Surrogate-model predictions

According to estimated r2SCAN+rVV10, W₅Si₃ (110)/Ni₂Ge (100) has an ideal work of separation (W_sep) of 3.8 J/m². At the estimated r2SCAN+rVV10 level, LuIr₂ (100)/Sc₄C₃ (100) (remark: this method failed a lab check: work of separation) shows an ideal work of separation (W_sep) of 3.6 J/m². At the estimated r2SCAN+rVV10 level, BaNb₄O₆ (100)/Ba₂Nb₅O₉ (001) shows an ideal work of separation (W_sep) of 3.4 J/m². According to estimated r2SCAN+rVV10, Ca (001)/OsB₂ (210) (remark: this method has passed no lab check, and failed one on pairs that react) has a separation work of 2.4 J/m². According to estimated r2SCAN+rVV10, P-3m1 Ti2O(0001) on P-3m1 Ba3MgNb2O9(0001) (remark: this method failed a lab check: work of separation) has an ideal work of separation (W_sep) of 2.2 J/m². At the estimated r2SCAN+rVV10 level, Pb (111)/B-terminated NbB₂ (0001) (remark: this method has passed no lab check, and failed one on pairs that react) shows a separation work of 1.7 J/m². According to estimated r2SCAN+rVV10, TeO₂ (100)/Cs₂P₃ (100) has an ideal work of separation (W_sep) of 0.5 J/m². According to estimated r2SCAN+rVV10, Pm-3m ScAl3(111) on Fd-3m SrPd2(111) has an ideal work of separation (W_sep) of 2.4 J/m². At the estimated r2SCAN+rVV10 level, I4/mcm V5Si3(110) on P3221 SiO2(10-11) (remark: this method failed a lab check: work of separation) shows an ideal work of separation (W_sep) of 3.3 J/m². According to estimated r2SCAN+rVV10, ScNiBi (110)/ScPdSb (100) has an ideal work of separation (W_sep) of 1.7 J/m². At the estimated r2SCAN+rVV10 level, Sr (111)/N-terminated tungsten carbide-structured TaN (10−12) (remark: this method has passed no lab check, and failed one on pairs that react) shows a separation work of 2.1 J/m². At the estimated r2SCAN+rVV10 level, Cmcm YSi(010) on Cmcm Pd3S(111) shows an ideal work of separation (W_sep) of 3.5 J/m². At the estimated r2SCAN+rVV10 level, TiSi₂ (021) [Cmcm]/Zn₂PN₃ (100) (remark: this method failed a lab check: work of separation) shows an ideal work of separation (W_sep) of 1.4 J/m². According to estimated r2SCAN+rVV10, Ba₂ZnN₂ (001)/CaO (100) has an ideal work of separation (W_sep) of 0.7 J/m². According to estimated r2SCAN+rVV10, Y₃GaO₆ (110)/K₂PtS₂ (001) has an ideal work of separation (W_sep) of 0.9 J/m². According to estimated r2SCAN+rVV10, Fd-3m MgRh2O4(111) on I-42d MgSiAs2(100) has an ideal work of separation (W_sep) of 2.9 J/m². At the estimated r2SCAN+rVV10 level, YbHg (110)/rhombohedral Ga₂O₃ (01-12) (remark: this method failed a lab check: work of separation) shows an ideal work of separation (W_sep) of 2.1 J/m². According to estimated r2SCAN+rVV10, Pnma NiSi(001) on P42/nmc HgI2(001) (remark: this method failed a lab check: work of separation) has an ideal work of separation (W_sep) of 0.6 J/m². According to estimated r2SCAN+rVV10, BeSiN₂ (010)/Ca₃BiN (100) has an ideal work of separation (W_sep) of 2.1 J/m². At the estimated r2SCAN+rVV10 level, BaCu₂Se₂ (001)/YPtSb (110) shows an ideal work of separation (W_sep) of 1.6 J/m². According to estimated r2SCAN+rVV10, bcc W (110)/RbTmS₂ (0001) (remark: this method failed a lab check: work of separation) has an ideal work of separation (W_sep) of 0.3 J/m². According to estimated r2SCAN+rVV10, Pt (100)/ZrSiSe (001) has an ideal work of separation (W_sep) of 1.7 J/m². At the estimated r2SCAN+rVV10 level, Ti (0001)/Ti₅Si₃ (10-11) shows an ideal work of separation (W_sep) of 4.1 J/m². At the estimated r2SCAN+rVV10 level, MnPt (001)/Zr₅Si₃ (10-10) shows an ideal work of separation (W_sep) of 3.6 J/m². At the estimated r2SCAN+rVV10 level, NbB₂ (10-11)/AgCoO₂ (10-10) (remark: this method failed a lab check: work of separation) shows an ideal work of separation (W_sep) of 1.4 J/m². At the estimated r2SCAN+rVV10 level, Pm-3m ScPt(110) on P6/mmm YCu5(11-21) shows an ideal work of separation (W_sep) of 2.8 J/m². At the estimated r2SCAN+rVV10 level, F-43m CdTe(100) on Pm-3m SrZrO3(100) shows an ideal work of separation (W_sep) of 0.7 J/m². According to estimated r2SCAN+rVV10, Ti₂C (110)/Hf₃Si₂ (110) has an ideal work of separation (W_sep) of 4.4 J/m². At the estimated r2SCAN+rVV10 level, ThRh₃ (100)/Zr₂Si (211) shows an ideal work of separation (W_sep) of 5 J/m². According to estimated r2SCAN+rVV10, CaGe₂O₅ (010)/hexagonal CdS (10-10) has an ideal work of separation (W_sep) of 0.8 J/m². According to estimated r2SCAN+rVV10, Sn (100)/Ba₂ZnO₃ (010) (remark: this method failed a lab check: work of separation) has an ideal work of separation (W_sep) of 0.5 J/m². According to estimated r2SCAN+rVV10, LaNi₂ (100)/HoTl (110) has an ideal work of separation (W_sep) of 2.4 J/m².